Rough figures, taken from calculations and perturbed at random.

For a nearest-neighbor Si_{Hf}–Y_{Hf} pair in zircon-type hafnium orthosilicate, the pair binding energy (positive if bound) for (Si_{Hf}-Y_{Hf})⁻¹ formed from Si_{Hf}⁰ + Y_{Hf}⁻¹ expected from approximate r2SCAN is 0.25 eV.
Turning to As on N's site next to Zn on Ga's site in wurtzite GaN (P63mc) (remark: As_N–Zn_Ga can rearrange into a lower defect), the approximate r2SCAN lowest calculated energy vs. the NN pair (charge -1, separation 4.54 Å) amounts to about 0.1 eV.
Estimated Schottky barrier height for holes for Si(110) contacted by OsO2 (remark: this method failed its lab check) (approximate r2SCAN with HSE06 band edges): about 0.2 eV.
The approximate r2SCAN functional places the ideal work of separation with unrelaxed surfaces for crystalline Ta3Nb on top of Al2O3, with 2 O/nm² at the interface (remark: a learned potential made the glass) at 2.54 J m⁻².
The approximate HSE06 result for the pair binding energy (positive if bound) for n-type limit, EF = Ec of a nearest-neighbor Ag_{Zn}–Li_{i} pair in B4 zinc(II) oxide is about 0.87 eV.
This section concerns a nearest-neighbor Nb_{Hf}–Sr_{Hf} pair in monoclinic hafnium dioxide, whose lowest calculated energy vs. the NN pair (charge -1, separation 4.54 Å) in approximate r2SCAN is about 0.6 eV.
The approximate r2SCAN segregation energy from bulk Ge for interstitial Li at the Ge/Si(110) interface (0.8×10¹⁴ per cm²) is about 0.06 eV.
Going by approximate PBE0, the pair binding energy (positive if bound) for (W_{In}-F_{i})⁺² formed from W_{In}⁺³ + F_{i}⁻¹ for a nearest-neighbor W_{In}–F_{i} pair in indium gallium zinc oxide (InGaZnO4) (P2/m, an ordered alloy) (remark: W_In(+3) may not be converged; F_i can rearrange into a lower defect) should be 1.31 eV.
System: Mg on Ti's site next to Mg on Ti's site in tetragonal SrTiO3 (I4/mcm) (remark: sensitive to the host's soft mode; the perfect host can distort, which the reference lacks; the host may rearrange around Mg_Ti–Mg_Ti(0); the host may rearrange around Mg_Ti–Mg_Ti(-2)); functional: approximate HSE06; trap depth Ec − Et (0/-2): about 3.06 eV.
System: Be on Al's site next to Be on Al's site in zinc-blende AlAs (F-43m); functional: approximate HSE06; pair binding energy (positive if bound) for (Be_{Al}-Be_{Al})⁻² formed from Be_{Al}⁻¹ + Be_{Al}⁻¹: about -0.98 eV.
At the approximate HSE06 level, the dopant energy at the interface relative to that in bulk Si0.5Ge0.5 for interstitial copper at the interface of Si0.5Ge0.5 grown on (110)-oriented silicon (1.19×10¹⁴ per cm²) (remark: the alloy is an ordered stand-in) is -0.16 eV.
For the energy change on moving the impurity from the interior of GaAs to the interior of In0.25Ga0.75As for substitutional C on the As site at the In0.25Ga0.75As/GaAs(001) interface (1.56×10¹⁴ per cm²), the approximate HSE06 value is about -0.3 eV.
Modelling v_{N} in zinc-blende boron nitride (remark: v_N can rearrange into a lower defect) with approximate HSE06, one finds that the trap level Et − Ev (+1/0) is about 4.37 eV.
